Rough figures, taken from calculations and perturbed at random.

The E(+3/+2) - E_VBM that approximate hybrid DFT (HSE06) assigns to the (Lu_{Hf} + N_{O}) complex in monoclinic hafnia (#14) (remark: the host may rearrange around Lu_Hf–N_O(+3); the host may rearrange around Lu_Hf–N_O(+2)) is 1.21 eV.
In approximate hybrid DFT (HSE06), the E(+1/−1) - E_VBM associated with Mg on Ga's site next to S on O's site in β-Ga2O3 (C2/m) is about 2.4 eV.
The entry for Ga on Al's site next to Y on Al's site in wurtzite AlN (P63mc) records the approximate hybrid DFT (HSE06) E(+1/0) - E_VBM as about 0.0 eV.
Using approximate hybrid DFT (HSE06), we find that the acceptor ionization energy (0/−1) for a V_{B} center in h-boron nitride (#194) (remark: v_B can rearrange into a lower defect) is about 1.96 eV.
Approximate hybrid DFT (HSE06) puts the E(+2/+1) - E_VBM for the (V_{O} + V_{O}) complex in α-aluminum oxide (#167) at about 3.5 eV.
For the (Al_{Y} + V_{O}) complex in cubic yttria, the approximate hybrid DFT (HSE06) E(+1/0) - E_VBM is about 4.69 eV.
Approximate DFT (r2SCAN) puts the E(+3/+1) - E_VBM for the (V_{O} + H_{i}) complex in sinoite (disilicon dinitride oxide) (remark: v_O–H_i(+3) is lower with its parts further apart; the atom fills the vacancy) at -0.47 eV.
For the acceptor ionization energy (0/−1) for the (Li_{Al} + Zn_{Al}) complex in AlN (aluminum nitride), the approximate hybrid DFT (HSE06) value is about 0.7 eV.
For the E(+1/0) - E_VBM for the (B_{Si} + N_{O}) complex in quartz (silicon dioxide) (#154), the approximate hybrid DFT (HSE06) value is 2.81 eV.
In approximate hybrid DFT (HSE06), the E(+1/0) - E_VBM associated with the (Te_{P} + V_{Ga}) complex in GaP (gallium(III) phosphide) is 0.16 eV.
Checked the approximate DFT (r2SCAN) E(−1/−3) - E_VBM for the (B_{Mg} + V_{Mg}) complex in MgO (magnesia) (remark: at or just beyond a band edge in HSE06) and got about 6.21 eV.
[approximate DFT (r2SCAN)] The E(+2/+1) - E_VBM for the (Cl_{O} + N_{O}) complex in monoclinic gallium(III) oxide is 0.24 eV.
Approximate hybrid DFT (HSE06) | a Cl_{C} center in 4H-silicon carbide (#186) | E(+1/0) - E_VBM | 2.79 eV
At the approximate hybrid DFT (HSE06) level, the E(−1/−2) - E_VBM for the (Ag_{Zn} + Li_{Zn}) complex in ZnO (zinc(II) oxide) is 1.84 eV.
The acceptor ionization energy (0/−1) that approximate DFT (r2SCAN) assigns to a Fe_{Ga} center in beta-gallium(III) oxide is about 3.05 eV.
